Estimates, from a fitted model

ML-estimated bandgap [eV]
MnNiPt2O6 = 1.5
Ti3H2S0.35O6.65 = 2.7
orthorhombic NBiFe2O6 (Pnma, orthorhombic) = 2.1
K2Pd0.8Pt0.2Br4 = 1.6
BaCd0.5Hg0.5Se2 = 1.9
Zn0.99K0.01O = 3.3
CuGa0.31Cr0.69O2 = 2.9
Al2GaTmO6 = 6.0